Estimates, from a fitted model

# ML-estimated volume per atom [Å³]; ML-estimated modulus of compression [GPa]; ML-estimated formation enthalpy [eV/atom]; ML-estimated modulus of rigidity [GPa]; ML-estimated thermal conductivity [W/(m K)]
AsO$_3$F$_8$ = 14.5, 8.5, -1.10, 5.7, 1.41
CaAs$_4$Co$_6$ = 13.8, 145, -0.41, 70, 3.65
CaC6H6O4 = 10.0, 22.4, -0.74, 12, 2.28
In$_2$CdLa$_3$Rb$_3$Te$_{10}$ = 37, 19.4, -1.20, 12, 0.50
GeAuSe$_2$ = 24, 30.6, -0.22, 14, 1.32
Rb4CoCuTe2O9 = 16.5, 50.0, -1.53, 23, 1.57
PtRb$_2$O$_2$F = 19.5, 44.3, -1.61, 18, 1.24
AlP$_3$Sn = 20, 68, -0.33, 45, 3.68
TiKH$_2$Se$_2$O$_9$ = 13.3, 34.0, -1.53, 23, 1.44
SrHo2MgO5 = 13.2, 134, -3.56, 79, 2.09
CuZnCa$_2$SO$_3$ = 13.8, 99, -2.18, 50, 2.55
AlBi3SO9 = 13.8, 67, -1.77, 36, 1.32
VPH4O3 = 9.8, 35.5, -1.32, 22, 2.56
triclinic MoBaH$_2$O$_5$ (P$\bar{1}$, triclinic) = 13.3, 40.4, -2.07, 19, 1.62
CaBa$_3$O = 41, 19.2, -1.19, 10, 6.9
Al$_4$Ca$_3$O$_9$ = 14.1, 102, -3.42, 45, 4.88
tetragonal IrCrC$_2$O$_2$F$_6$ (P$\bar{4}$n2, tetragonal) = 15.3, 16.8, -1.83, 11, 1.80
ErNa$_6$B$_3$S$_9$ = 21, 29.3, -1.21, 15, 1.20
CsSb$_{1.9}$Fe$_{0.1}$F$_7$ = 18.7, 19.4, -2.56, 9, 0.81
As2O10V (P21) = 15.3, 18.2, -1.23, 15, 2.82
Cs$_{2.25}$Rb$_{0.75}$Zn$_4$As$_3$H$_{12}$O$_{19}$ = 12.9, 30.8, -1.46, 15, 1.06
LaNaCs$_2$I$_6$ = 47, 11.9, -1.74, 5.9, 0.416
LiH5C4N2OF2 = 9.5, 15.4, -0.69, 9, 1.71
orthorhombic CdHoCsSe$_3$ (Cmcm, orthorhombic) = 31, 25.0, -1.55, 15, 0.84
RuBa$_3$MnLaO$_8$ = 14.8, 111, -2.69, 54, 1.60
rhombohedral Mg$_3$LiSr$_3$B$_3$O$_9$F$_4$ (R3m, rhombohedral) = 11.6, 91, -3.26, 41, 2.09
As$_2$OsC$_4$O$_4$F$_{12}$ = 15.1, 11.0, -1.69, 6.3, 1.62
Al$_4$Ce$_9$ = 29, 35.0, -0.31, 19, 3.54
MnBaAs$_2$ = 26, 49.0, -0.86, 31, 2.54
Mo$_2$BiKO$_8$ = 14.9, 49.0, -1.92, 22, 1.41
Gd$_2$Se$_3$N$_9$ = 16.6, 36.5, -0.16, 20, 3.17
Rh$_{1.2}$Co$_{0.8}$TeO$_6$ = 10.8, 186, -1.13, 73, 6.1